Estimated by a model fitted to DFT

Calculations on Pnnm FeAs2(010) on Pm-3m SrMnO3(110) with surrogate r²SCAN+rVV10 yield a work of separation of 1.27 J/m².
Calculations on AgScO2(01-12) on top of SrMg2N2(10-11) with surrogate r²SCAN+rVV10 yield a work of separation of 0.85 J/m².
With surrogate r²SCAN+rVV10, we obtain for PdAs2(100) on top of Ag(100) a work of separation of 1.72 J/m².
With surrogate r²SCAN+rVV10, we obtain for Ti6Ge5(110) on top of Re(10-10) a work of separation of 4.63 J/m².